Surrogate-model predictions

C on N's site next to interstitial Na in wurtzite AlN was studied in ML-predicted HSE06, where its binding energy evaluated at mid-gap equals 0.91 eV. Within ML-predicted HSE06, a complex of Al in place of one Hf atom and an As_O substitution in polar orthorhombic HfO2 in Pca21 is found to have a reaction energy gain for Al_Hf(-1) + As_O(+5) → Al_Hf–As_O(+4) of 3.36 eV. Within ML-predicted HSE06, the Sc_C-V_Si pair in 4H-SiC (remark: shallow levels aren't counted) is found to have a -2/-3 level relative to the VBM of 2.89 eV. Within estimated HSE06, Zr on the Ge sublattice and Na on the Ge sublattice on neighbouring sites in rutile GeO2 is found to have a binding energy in the neutral charge state of 0.35 eV. The first-neighbour pair formed by a single Ba atom replacing Ge and In occupying one Ge site in SiGe, ordered as zinc blende (the real alloy is random) was studied in surrogate HSE06 (remark: shallow levels aren't counted), where its ε(+1/0) − E_V equals 0.31 eV. F on O's site next to Sn on Zr's site in monoclinic ZrO2 was studied in surrogate HSE06, where its binding energy (positive if they attract) (F_O(+1) + Sn_Zr(-2) → F_O–Sn_Zr(-1)) equals 0.71 eV. Within ML-estimated HSE06, a complex of S at a site normally held by N and the Na interstitial at nearest-neighbour separation in bulk hexagonal BN (remark: shallow levels aren't counted) is found to have a transition level above valence band (+1/0) of 3.56 eV. S on Si's site next to interstitial Cr in c-Si was studied in ML-HSE06, where its defect-pair binding energy for S_Si(0) + Cr_i(+1) → S_Si–Cr_i(+1) equals 1.23 eV. Within ML-estimated HSE06, Mn on In's site next to Mo on In's site in bixbyite In2O3 is found to have an energy gain upon Mn_In(0) + Mo_In(+2) → Mn_In–Mo_In(+2) of 0.23 eV. Y occupying one Si site and interstitial Si side by side in β-Si3N4 in P63/m was studied in ML-HSE06, where its energy lowering upon pairing, Y_Si(+1) + Si_i(+2) → Y_Si–Si_i(+3) equals 1.21 eV. Within ML-HSE06, the Pd_Ge-F_i complex in germanium (remark: shallow levels aren't counted) is found to have a -1/-2 level relative to the VBM of 0.72 eV. The F interstitial paired with a single C atom replacing Cd at nearest-neighbour distance in zinc-blende CdTe was studied in estimated HSE06, where its pair binding energy for a Fermi level at the conduction band's bottom equals 0.37 eV. The N_O-Mn_i pair in C-type Sc2O3 was studied in surrogate HSE06, where its binding energy of the pair in charge state 0 equals 0.98 eV. Co_i in the 0 charge state in ZnO (wurtzite) was studied in ML-estimated r2SCAN, where its migration barrier equals 0.51 eV. Within estimated HSE06, a complex of arsenic substituting for oxygen and boron substituting for silicon in α-quartz SiO2 is found to have a pair binding energy (As_O(+2) + B_Si(0) → As_O–B_Si(+2)) of 4.6 eV. Hf on Al's site next to Sn on Al's site in θ-Al2O3 was studied in surrogate HSE06 (remark: shallow levels aren't counted), where its 0/-1 ionization level above the VBM equals 5.88 eV. Within ML-estimated HSE06, Mo at a La site beside a Fe_La substitution in A-La2O3 (remark: shallow levels aren't counted) is found to have an energy of the +4/+3 transition above the valence band top of 0.61 eV. Substitutional Ta on the Ga site and a single F atom replacing As side by side in zinc-blende GaAs was studied in estimated HSE06, where its defect-pair binding energy for F_As(0) + Ta_Ga(0) → F_As–Ta_Ga(0) equals 1.36 eV. Within surrogate HSE06, the Si-on-Ce substitution with the Sn-on-Ce substitution as its nearest neighbour in fluorite CeO2 (remark: shallow levels aren't counted) is found to have a transition level above valence band (0/-1) of 3.24 eV. The Nb_Ga-N_i complex in wurtzite GaN in P63mc was studied in ML-HSE06, where its binding energy (positive if they attract) (between neutral defects) equals 2.04 eV. Within ML-HSE06, the Ba_Hf-Y_Zr pair in HfZrO4 in Pc (an ordered alloy) is found to have an energy lowering upon pairing, Ba_Hf(0) + Y_Zr(-1) → Ba_Hf–Y_Zr(-1) of 0.2 eV. Within ML-predicted HSE06, Sc occupying one Si site in the first coordination shell of substitutional Sb on the Si site in sinoite (Si2N2O) is found to have a binding energy (positive if they attract) (Sb_Si(-1) + Sc_Si(-1) → Sb_Si–Sc_Si(-2)) of -0.3 eV. Cu_i carrying total charge +2 in rock-salt MgO was studied in surrogate r2SCAN, where its kinetic barrier to long-range diffusion equals 0.63 eV. Fe on interstitial sites with charge +2 in TiO2 (rutile) was studied in ML-estimated r2SCAN, where its migration barrier equals 1.24 eV.